Surrogate-model predictions for possibly hypothetical materials

1. TiVC [Pnma]: ML-DFT (PBEsol) electrical resistivity at 300 K 28.1 μΩ cm
2. Ga7Si8NiPbO30 [P1]: ML-r2SCAN+U electron band mass 12.8 m0
3. Cd3TiO5 [P42/mcm], (100) slab: ML-r2SCAN meta-GGA E_surf 0.89 J m-2
4. Ba9Hg2Te9 [P4/mmm]: ML-r2SCAN+rVV10 estimated band gap Eg 0.90 eV
5. Ca3Mg3Ga8Si4 [Cm]: ML-r2SCAN meta-GGA estimated band gap Eg 0.00 eV
6. Pt(001)/TiO2(001) (brookite structure) stack: ML-r2SCAN+rVV10 with HSE06 band edges Ec − EF at the interface 1.12 eV
7. In4NP3 [I-42m], (110) slab: an ML model of the study of adsorption in HSE06 (starting from r2SCAN's structures) HSE06 adsorption energy of COOH -0.74 eV
8. TiI6F2 [C2/m]: ML-r2SCAN+rVV10 formation energy from the elements -1.18 eV per atom
9. TiTa3Fe4 [P4/mmm], (101) slab: ML-r2SCAN meta-GGA E_surf 2.79 J m-2
10. As2Se2O [R-3m]: ML-r2SCAN and r2SCAN+rVV10 optical dielectric constant 18.5
11. digallium pentatelluride (Ga2Te5) [Pnnm], (010) slab: an ML model of the study of adsorption in HSE06+D4 (starting from r2SCAN's structures) H adsorption energy (HSE06+D4) 1.02 eV
12. KPuTeSe [R3m]: ML-HSE06 hybrid DFT estimated band gap Eg 1.62 eV
13. Pb7Ga16CrTe16Se16 [C2]: ML-HSEsol formation energy from the elements -0.53 eV per atom
14. chalcopyrite cadmium silicon phosphide, at 300 K: ML-r2SCAN+rVV10 κ_lat without phonon-isotope scattering 13.4 W m⁻¹ K⁻¹
15. orthorhombic ThSe2(100) on rhombohedral Al2O3(0001): ML-r2SCAN+rVV10 with HSE06 band edges valence band lineup (ThSe2 measured from Al2O3) 1.23 eV
16. Cs2Mg3SiAs4 [C222], H_i center, in the growth that favours it most: ML-r2SCAN+rVV10 with HSE06 band edges (remark: further charges may be stable) formation energy with the Fermi level at midgap 1.42 eV
17. Ba3Ni3H32C42 [Pbca], In_C center: ML-r2SCAN with HSE06 band edges (remark: further charges may be stable) acceptor level (0/−1) above Ev 1.49 eV
18. Zn2Ga2CNO2 [P42/nnm]: ML-HSE06 with spin-orbit coupling estimated band gap Eg 0.14 eV
19. LaFe4Si [Cmmm]: ML-r2SCAN meta-GGA electrical resistivity at 300 K 47 μΩ cm
20. ZnO(0001) with a MnSb overlayer: ML-r2SCAN meta-GGA specific interface energy γi 1.40 J m-2
21. titanium(IV) sulfide (TiS2) [P-31c], Va_Ti center: ML-HSE06 hybrid DFT (remark: further charges may be stable) acceptor level (0/−1) above Ev 0.22 eV
22. F7H11NO4S [I41md]: ML-HSE06 hybrid DFT estimated band gap Eg 7.05 eV
23. K2PdO2 [Immm]: ML-r2SCAN meta-GGA shear modulus of elasticity 25.5 GPa
24. FrInP2S7 [C2]: ML-r2SCAN+rVV10 (remark: without LO-TO splitting) highest-frequency Γ mode without LO–TO splitting 599 1/cm
25. Fm-3m VN(100) on Fm-3m SrTe(100): ML-r2SCAN+rVV10 (remark: this method failed a lab check) interfacial work of separation 0.60 J m-2
26. Tm21Be14Cr2Ga28Rh5 [I-4]: ML-r2SCAN meta-GGA shear modulus of elasticity 68 GPa
27. YSc2Mg6 [P6/mmm], Y and Mg on each other's sites, charge: 0: ML-r2SCAN meta-GGA defect formation energy E_form of a closely spaced antisite pair 0.72 eV
28. Zn12AuGe3 [C2/m]: ML-r2SCAN meta-GGA ωp 6.62 eV
29. Ag2SrGeSe4 [Amm2]: ML-r2SCAN meta-GGA high-frequency dielectric constant ε∞ (r2SCAN) 7.27
30. FrBaMnMo4O14 [Pmn21]: ML-r2SCAN+U electron band mass 4.4 m0
31. amorphous As35Te18Se47: ML-r2SCAN+D3 (remark: a learned potential made the glass) formation energy per atom (ΔEf) 0.02 eV per atom
32. monolayer ZrS2 on Mo(110): ML-r2SCAN+rVV10 with HSE06 band edges (remark: this method failed a lab check) Ec − EF at the interface 0.55 eV